# Machine-learning estimates for real and hypothetical materials (not calculations)

Crystal & Space group & System & Functional & Result \\
\hline
Y₃Pt₆Ga₂ & P6₃/mmc & (101̄1) face & ML-RPBE & CO adsorption energy (RPBE) -1.44 eV \\
ordered Zr₀.₅Ti₀.₅Sb₀.₅As₀.₅ & P6̄m2 & (112̄1) face & an ML model of the study of adsorption in HSE06 (starting from r2SCAN's structures) & chlorine adsorption energy calculated with the HSE06 hybrid functional -2.55 eV \\
Sc4Mn4CS2N7 & C2 & (100) surface & an ML model of the study of adsorption in HSE06 (starting from r2SCAN's structures) & hydrogen adsorption energy calculated with the HSE06 hybrid functional -0.57 eV \\
Cs₂PbC₁₄Bi₆ & Pm & (001) face & an ML model of the study of adsorption in HSE06 (starting from r2SCAN's structures) & sulfur adsorption energy calculated with the HSE06 hybrid functional 0.11 eV \\
NaBiSiO5 & P4212 & (001) surface & ML-r²SCAN & hydrogen adsorption energy calculated with the r²SCAN functional -2.75 eV \\
CrIr₇ & Fm3̄m & (100) face & ML-RPBE & OH adsorption energy (RPBE) 0.04 eV \\
Ir5Bi3 & Pbam & (100) surface & ML-r²SCAN & carbon adsorption energy calculated with the r²SCAN functional 2.56 eV \\
ordered In₀.₅Al₀.₅Sb & P4̄m2 & (116) face & an ML model of the study of adsorption in HSE06 (starting from r2SCAN+rVV10's structures) & oxygen adsorption energy calculated with the HSE06 hybrid functional -0.07 eV \\
ordered Zr₀.₅Hf₀.₅ & Pm3̄m & (100) face & ML-RPBE & energy of nitrogen adsorption with the revised Perdew–Burke–Ernzerhof (RPBE) functional -3.07 eV \\
Zr₃Fe₇Co₂ & R3̄m & (112̄6) face & ML-r²SCAN & fluorine adsorption energy calculated with the r²SCAN functional -2.50 eV \\
La₃SbCl₃ & Pm3̄m & (100) face & ML-RPBE & CH₃ adsorption energy (RPBE) 0.76 eV \\
Sc₃CrC₃ & Fmmm & (111) face & an ML model of the study of adsorption in HSE06+D4 (starting from r2SCAN's structures) & ΔE_S* (HSE06+D4) -3.38 eV \\
MgCo₅Al₄ & P4/mmm & (110) face & ML-r²SCAN & sulfur adsorption energy calculated with the r²SCAN functional -2.60 eV \\
SiInTe & P3̄m1 & (011̄3) face & an ML model of the study of adsorption in HSE06 (starting from r2SCAN's structures) & hydrogen adsorption energy calculated with the HSE06 hybrid functional -0.13 eV \\
MnNiGa & P6̄2m & (112̄1) face & ML-r²SCAN & hydrogen adsorption energy calculated with the r²SCAN functional -0.72 eV \\
Y₃NiRuZn₄Si₆ & Cccm & (911) face & ML-r²SCAN & carbon adsorption energy calculated with the r²SCAN functional 2.62 eV \\